Estimated by a model fitted to DFT

Crystal & Space group & Case & Functional & Remark & Result \\
\hline
tungstenite (WS2) & P63/mmc & carbon atom occupying a sulfur site next to a Hf_W substitution & surrogate HSE06 & shallow levels aren't counted & 0/-1 level relative to the VBM 0.29 eV \\
zinc-blende CdTe & - & 1NN complex of substitutional C on the Te site with the F_Te substitutional defect & ML-HSE06 & - & fixed-charge binding energy (q = +1) 0.42 eV \\
zinc-blende SiC & - & Cl_C substitutional defect with one As atom in place of a host Si atom as its nearest neighbour & ML-HSE06 & - & equilibrium binding energy at the valence band's top -2.15 eV \\
wurtzite AlN & - & complex of a S_N substitution and interstitial Li & ML-predicted HSE06 & shallow levels aren't counted & position of the +2/+1 level above the VBM 4.53 eV \\
monoclinic HfO2 & - & Li on Hf's site next to Se on O's site & ML-estimated HSE06 & - & binding energy (positive if they attract) (Li_Hf(-1) + Se_O(+4) → Li_Hf–Se_O(+3)) 5.61 eV \\
AlAs & - & 0 state of the interstitial Ar atom, zinc-blende & estimated r2SCAN & - & migration barrier 1.13 eV \\
monoclinic ZrO$_{2}$ & - & zirconium-site titanium neighboring a vanadium interstitial defect & estimated hybrid DFT (HSE06) & shallow levels aren't counted & charge-state transition level (-/0) referenced to the VBM 4.29 eV \\
bulk 2H-MoS2 & - & C at a S site paired with an extra, interstitial Be atom & surrogate HSE06 & - & binding energy with pair and constituents neutral 3.75 eV \\
Si2N2O & Cmc21 & 1NN complex of Te at a site normally held by N with a single Ti atom replacing Si & ML-estimated HSE06 & - & association energy for Te_N(-1) + Ti_Si(-1) → Te_N–Ti_Si(-2) 0.45 eV \\
ZnTe & F-43m & Sc on Zn moving with a neighbouring V_Zn [-1], zinc-blende & estimated r2SCAN & - & diffusion barrier 1.34 eV \\
α-quartz SiO2 & P3221 & Si vacancy beside Cd in place of one Si atom & ML-estimated HSE06 & - & fixed-charge binding energy (q = +2) 3.71 eV \\
zinc-blende SiGe & - & nearest-neighbour configuration of the Ni interstitial and Cu at an interstitial site, an ordered alloy & surrogate HSE06 & - & binding energy of the +1 complex 0.24 eV \\
rutile SnO2 & P42/mnm & O vacancy in the first coordination shell of La substituting for Sn & surrogate HSE06 & shallow levels aren't counted & transition level above valence band (+2/+1) 0.17 eV \\
2H-WSe2 & - & single Cd atom replacing W and P substituting for W side by side & surrogate HSE06 & - & charge-conserving binding energy for Cd_W(-1) + P_W(-1) → Cd_W–P_W(-2) 0.24 eV \\
wurtzite ZnO & - & N_i defect and Ga on the Zn sublattice on neighbouring sites & surrogate HSE06 & - & association energy for Ga_Zn(+1) + N_i(0) → Ga_Zn–N_i(+1) 0.13 eV \\
wurtzite GaN & - & P substituting for Ga in the first coordination shell of C occupying one N site & ML-estimated HSE06 & - & binding energy with pair and constituents neutral 3.78 eV \\
ceria (CeO2) & Fm-3m & one Mo atom in place of a host Ce atom directly beside the Ce_i defect & surrogate HSE06 & - & pair binding energy at total charge +5 -0.24 eV \\
θ-Al2O3 & - & single As atom replacing Al immediately neighbouring interstitial H & ML-estimated HSE06 & - & neutral binding energy 1.74 eV \\
rhombohedral LaAlO3 & R-3c & H_i interstitial beside Ba replacing a La atom & ML-HSE06 & - & pair binding energy for a Fermi level at the valence band's top 0.04 eV \\
C & - & Re substituting C and migrating via a C vacancy with charge -1, diamond-cubic & ML-estimated r2SCAN & - & kinetic barrier to long-range diffusion 8.08 eV \\
β-Ga2O3 & C2/m & C on O's site next to Mo on Ga's site & estimated HSE06 & shallow levels aren't counted & position of the +6/+5 level above the VBM 1.28 eV \\
bixbyite In2O3 & Ia-3 & Ga on In's site next to Sc on In's site & estimated HSE06 & - & neutral complex dissociation energy -0.01 eV \\
h-BN & P63/mmc & Hf-on-B substitution directly beside a single N atom replacing B & ML-estimated HSE06 & shallow levels aren't counted & +2/+1 ionization level above the VBM 0.73 eV \\
CuAu-I ordered InGaAs2 & P-4m2 & F on As's site next to Te on As's site, an ordered alloy & ML-HSE06 & shallow levels aren't counted & transition level below conduction band (+3/+1) 0.54 eV \\